# A fitted model's guesses for real and hypothetical materials

Cr(110)/single-layer WSe2 junction
functional: ML-r2SCAN+rVV10 with HSE06 band edges
remark: this method failed a lab check
Schottky barrier Φn: 0.79 eV

NiAl(110)/single-layer arsenene junction
functional: ML-r2SCAN+rVV10 with HSE06 band edges
remark: this method failed a lab check
Schottky barrier Φn: 0.66 eV

In(101)/single-layer ZrSe2 junction
functional: ML-r2SCAN+rVV10 with HSE06 band edges
remark: this method failed a lab check
Schottky barrier Φn: 0.21 eV

monolayer α-In2Se3 (tetrahedral In down) on Ni(100)
functional: ML-r2SCAN+rVV10 with HSE06 band edges
remark: this method failed a lab check
Schottky barrier Φn: 0.23 eV

Cd(10-10)/single-layer BiOI junction
functional: ML-r2SCAN+rVV10 with HSE06 band edges
remark: this method failed a lab check
Schottky barrier Φn: -0.42 eV

Td-WTe2/single-layer BiOI junction
functional: ML-r2SCAN+rVV10 with HSE06 band edges
remark: this method failed a lab check
Schottky barrier Φn: -0.10 eV

monolayer MoSSe (Se side down) on Rh(111)
functional: ML-r2SCAN+rVV10 with HSE06 band edges
remark: this method failed a lab check
Schottky barrier Φn: 1.05 eV

monolayer ZrS2 on ZrTe2
functional: ML-r2SCAN+rVV10 with HSE06 band edges
remark: this method failed a lab check
Schottky barrier Φn: 0.27 eV

monolayer ZrSe3 on Ir(111)
functional: ML-r2SCAN+rVV10 with HSE06 band edges
remark: this method failed a lab check
Schottky barrier Φn: 0.27 eV

Ru(0001)/single-layer Sb2Te3 junction
functional: ML-r2SCAN+rVV10 with HSE06 band edges
remark: this method failed a lab check
Schottky barrier Φn: -0.26 eV

monolayer GeS on IrTe2
functional: ML-r2SCAN+rVV10 with HSE06 band edges
remark: this method failed a lab check
Schottky barrier Φn: 1.69 eV

Zn(10-10)/single-layer PbI2 junction
functional: ML-r2SCAN+rVV10 with HSE06 band edges
remark: this method failed a lab check
Schottky barrier Φn: 0.01 eV

monolayer SnO on CoSi2(110)
functional: ML-r2SCAN+rVV10 with HSE06 band edges
remark: this method failed a lab check
Schottky barrier Φn: 1.59 eV

Sb(0001)/single-layer PdS2 junction
functional: ML-r2SCAN+rVV10 with HSE06 band edges
remark: this method failed a lab check
Schottky barrier Φn: 0.47 eV

VN(100)/single-layer GaS junction
functional: ML-r2SCAN+rVV10 with HSE06 band edges
remark: this method failed a lab check
Schottky barrier Φn: 0.40 eV

Sn(101)/single-layer PtS2 junction
functional: ML-r2SCAN+rVV10 with HSE06 band edges
remark: this method failed a lab check
Schottky barrier Φn: 0.78 eV

Mo(110)/single-layer Bi2Se3 junction
functional: ML-r2SCAN+rVV10 with HSE06 band edges
remark: this method failed a lab check
Schottky barrier Φn: -0.48 eV

Tl(10-10)/single-layer BiOI junction
functional: ML-r2SCAN+rVV10 with HSE06 band edges
remark: this method failed a lab check
Schottky barrier Φn: -0.54 eV

Ni(111)/single-layer ZrSe2 junction
functional: ML-r2SCAN+rVV10 with HSE06 band edges
remark: this method failed a lab check
Schottky barrier Φn: 0.30 eV

NbC(100)/single-layer GaS junction
functional: ML-r2SCAN+rVV10 with HSE06 band edges
remark: this method failed a lab check
Schottky barrier Φn: 0.29 eV

monolayer PdS2 on Ni(100)
functional: ML-r2SCAN+rVV10 with HSE06 band edges
remark: this method failed a lab check
Schottky barrier Φn: 0.80 eV

Ni(111)/single-layer WSSe (Se side down) junction
functional: ML-r2SCAN+rVV10 with HSE06 band edges
remark: this method failed a lab check
Schottky barrier Φn: 0.95 eV

PtTe/single-layer ZrNCl junction
functional: ML-r2SCAN+rVV10 with HSE06 band edges
remark: this method failed a lab check
Schottky barrier Φn: 0.29 eV

1T-TaS2/single-layer MoS2 junction
functional: ML-r2SCAN+rVV10 with HSE06 band edges
remark: this method failed a lab check
Schottky barrier Φn: 1.06 eV

Pd(111)/single-layer MoSe2 junction
functional: ML-r2SCAN+rVV10 with HSE06 band edges
remark: this method failed a lab check
Schottky barrier Φn: 1.01 eV

TiC(100)/single-layer SnSe2 junction
functional: ML-r2SCAN+rVV10 with HSE06 band edges
remark: this method failed a lab check
Schottky barrier Φn: 0.08 eV

monolayer antimonene on ZrSiS
functional: ML-r2SCAN+rVV10 with HSE06 band edges
remark: this method failed a lab check
Schottky barrier Φn: 1.28 eV

monolayer GeS on IrO2(110)
functional: ML-r2SCAN+rVV10 with HSE06 band edges
remark: this method failed a lab check
Schottky barrier Φn: 1.40 eV

Au(110)/single-layer ZrS2 junction
functional: ML-r2SCAN+rVV10 with HSE06 band edges
remark: this method failed a lab check
Schottky barrier Φn: 0.33 eV

monolayer ZrS2 on Rh(111)
functional: ML-r2SCAN+rVV10 with HSE06 band edges
remark: this method failed a lab check
Schottky barrier Φn: 0.64 eV

VSe2/single-layer GaTe junction
functional: ML-r2SCAN+rVV10 with HSE06 band edges
remark: this method failed a lab check
Schottky barrier Φn: 1.41 eV

monolayer PtSe2 on NiTe2
functional: ML-r2SCAN+rVV10 with HSE06 band edges
remark: this method failed a lab check
Schottky barrier Φn: 0.68 eV